Output of a DFT surrogate for known or invented materials (not simulated directly)

We ran ML-r2SCAN+rVV10 on monoclinic Al2Te2H3C3N2 (space group C2/c, no. 15) and found that its conduction-band effective mass is 2.11 m₀. We ran ML-r2SCAN on TlSrO2Br (space group P21/m) and found that its conduction-band effective mass is 0.47 m₀. When tetragonal PrAgS2 (space group P-421m, no. 113) is calculated with ML-r2SCAN, the conduction-band effective mass is 0.45 m₀. We ran ML-r2SCAN+rVV10 on tetragonal Cd4MgTe5 (space group I-4, no. 82) and found that its conduction-band effective mass is 0.126 m₀. We ran ML-r2SCAN+rVV10 on C38H30N2O2 (space group P-1) and found that its conduction-band effective mass is 6.2 m₀. When Y2Ag2Te3S (space group Cm) is calculated with ML-r2SCAN+rVV10, the conduction-band effective mass is 0.59 m₀. When trigonal SrInClO6 (space group P312, no. 149) is calculated with ML-r2SCAN, the conduction-band effective mass is 0.64 m₀. We ran ML-r2SCAN+U+rVV10 on monoclinic ZnI2·2H2O (space group C2/m, no. 12) and found that its conduction-band effective mass is 0.33 m₀. When orthorhombic Mn(SO2)2(BiF6)2 (space group Fdd2, no. 43) is calculated with ML-r2SCAN, the conduction-band effective mass is 15.2 m₀. When orthorhombic PTeCl9 (space group Ima2, no. 46) is calculated with ML-r2SCAN+rVV10, the conduction-band effective mass is 3.4 m₀. When monoclinic LaSbO4 (space group P2/c, no. 13) is calculated with ML-r2SCAN+rVV10, the conduction-band effective mass is 0.53 m₀. We ran ML-r2SCAN+U+rVV10 on tetragonal RbTlMn2Br6 (space group I-4, no. 82) and found that its conduction-band effective mass is 3.4 m₀.